CsGaPRh (P4/nmm) was studied in ML-r2SCAN meta-GGA, where its reflectance at 550 nm equals 41.6 %.